Values estimated by a neural network for materials that may not exist (not simulated directly).

Pt(111) deposited on La2O3(0001) (A-type sesquioxide structure) by ML-r2SCAN+rVV10 with HSE06 band edges => electron barrier 3.2 eV